Q: What does ML-HSE06 with spin–orbit coupling give for the Ge0.5625Si0.4375/Al0.4375In0.5625P interface, coherently strained to (001)-oriented Si0.8125Ge0.1875 (remark: this method failed a lab check)?
A: The hole barrier from the first layer into the second is 0.76 eV.

Q: What does ML-HSE06 with spin–orbit coupling give for the Ge0.9375Si0.0625/Al0.0625In0.9375As interface, coherently strained to (001)-oriented In0.5Al0.5P (remark: this method failed a lab check)?
A: The hole barrier from the first layer into the second is 0.26 eV.

Task: estimate the ML-HSE06 with spin–orbit coupling result for the In0.1875Al0.1875Ga0.625Sb/Al0.875Ga0.125As0.4375Sb0.5625 interface, coherently strained to (001)-oriented InP (remark: this method failed a lab check).
Answer: hole barrier from the first layer into the second 0.81 eV

Q: What does ML-HSE06 with spin–orbit coupling give for GaAs0.6875Sb0.3125/GaSb on GaAs(001) (remark: this method failed a lab check)?
A: The hole barrier from the first layer into the second is -0.66 eV.

Q: What does ML-HSE06 with spin–orbit coupling give for the Ga0.125In0.875As/Al0.25In0.75As interface, coherently strained to (001)-oriented GaAs (remark: this method failed a lab check)?
A: The hole barrier from the first layer into the second is 0.17 eV.

Q: What does ML-HSE06 with spin–orbit coupling give for the Ga0.8125In0.1875As/Al0.1875Ga0.8125As0.6875P0.3125 interface, coherently strained to (001)-oriented GaAs (remark: this method failed a lab check)?
A: The hole barrier from the first layer into the second is 0.28 eV.

Task: estimate the ML-HSE06 with spin–orbit coupling result for the InP0.4375As0.5625/InP0.875As0.125 interface, coherently strained to (001)-oriented Al0.625Ga0.375As0.4375Sb0.5625 (remark: this method failed a lab check).
Answer: hole barrier from the first layer into the second 0.24 eV

Task: estimate the ML-HSE06 with spin–orbit coupling result for the Ga0.5625Al0.4375Sb/In0.5625Ga0.4375As0.5Sb0.5 interface, coherently strained to (110)-oriented GaSb (remark: this method failed a lab check).
Answer: hole barrier from the first layer into the second 0.07 eV

Task: estimate the ML-HSE06 with spin–orbit coupling result for the Ga0.3125Al0.6875P/GaP0.625As0.375 interface, coherently strained to (001)-oriented GaAs0.625P0.375 (remark: this method failed a lab check).
Answer: hole barrier from the first layer into the second -0.56 eV

Q: What does ML-HSE06 with spin–orbit coupling give for the Al0.1875In0.8125P/Ge0.21875Si0.78125 interface, coherently strained to (001)-oriented InP (remark: this method failed a lab check)?
A: The hole barrier from the first layer into the second is -0.61 eV.

Q: What does ML-HSE06 with spin–orbit coupling give for the Cd0.6875Zn0.3125Se/Al0.125Ga0.875As0.9375Sb0.0625 interface, coherently strained to (001)-oriented InP (remark: this method failed a lab check)?
A: The hole barrier from the first layer into the second is -0.94 eV.

Q: What does ML-HSE06 with spin–orbit coupling give for the Zn0.1875Mg0.8125Se0.6875Te0.3125/Ga0.6875Al0.3125As interface, coherently strained to (001)-oriented Hg0.6875Zn0.3125Se (remark: this method failed a lab check)?
A: The hole barrier from the first layer into the second is -1.08 eV.

Task: estimate the ML-HSE06 with spin–orbit coupling result for the Ga0.125Al0.875Sb/Ga0.5In0.5Sb interface, coherently strained to (001)-oriented InP (remark: this method failed a lab check).
Answer: hole barrier from the first layer into the second -0.55 eV

Task: estimate the ML-HSE06 with spin–orbit coupling result for the Cd0.8125Zn0.1875Te/Mg0.3125Cd0.6875Te interface, coherently strained to (001)-oriented CdTe (remark: this method failed a lab check).
Answer: hole barrier from the first layer into the second 0.23 eV

Q: What does ML-HSE06 with spin–orbit coupling give for Zn0.875Mg0.125S0.9375Te0.0625/GaP on GaAs(001) (remark: this method failed a lab check)?
A: The hole barrier from the first layer into the second is -0.80 eV.

Task: estimate the ML-HSE06 with spin–orbit coupling result for the Si0.9375Ge0.03125Sn0.03125/Ge0.78125Si0.21875 interface, coherently strained to (001)-oriented Si (remark: this method failed a lab check).
Answer: hole barrier from the first layer into the second -0.65 eV

Task: estimate the ML-HSE06 with spin–orbit coupling result for the In0.4375Ga0.5625As0.6875P0.3125/In0.3125Al0.6875As0.8125Sb0.1875 interface, coherently strained to (001)-oriented In0.5625Ga0.4375As (remark: this method failed a lab check).
Answer: hole barrier from the first layer into the second 0.07 eV

Q: What does ML-HSE06 with spin–orbit coupling give for the GaSb0.625P0.375/CdS interface, coherently strained to (110)-oriented GaAs (remark: this method failed a lab check)?
A: The hole barrier from the first layer into the second is 1.87 eV.

Q: What does ML-HSE06 with spin–orbit coupling give for the Ga0.25Al0.75As/In0.875Al0.0625Ga0.0625P interface, coherently strained to (001)-oriented GaAs (remark: this method failed a lab check)?
A: The hole barrier from the first layer into the second is -0.03 eV.

Q: What does ML-HSE06 with spin–orbit coupling give for the In0.1875Al0.1875Ga0.625N/Ga0.625Al0.375N interface, coherently strained to (10−10)-oriented Al0.5625Ga0.4375N (remark: this method failed a lab check)?
A: The hole barrier from the first layer into the second is 0.41 eV.

Q: What does ML-HSE06 with spin–orbit coupling give for In0.25Ga0.75As0.625Sb0.375/In0.5Al0.5As0.0625P0.9375 on GaSb(001) (remark: this method failed a lab check)?
A: The hole barrier from the first layer into the second is 0.69 eV.

Task: estimate the ML-HSE06 with spin–orbit coupling result for Zn0.0625Cd0.9375Te/Zn0.3125Mg0.6875Te on InSb(110) (remark: this method failed a lab check).
Answer: hole barrier from the first layer into the second 0.40 eV

Task: estimate the ML-HSE06 with spin–orbit coupling result for In0.75Al0.25P/Al0.625Ga0.375As on GaAs(001) (remark: this method failed a lab check).
Answer: hole barrier from the first layer into the second -0.18 eV

Q: What does ML-HSE06 with spin–orbit coupling give for In0.25Ga0.75As0.1875Sb0.8125/AlAs0.375P0.625 on GaSb(001) (remark: this method failed a lab check)?
A: The hole barrier from the first layer into the second is 0.87 eV.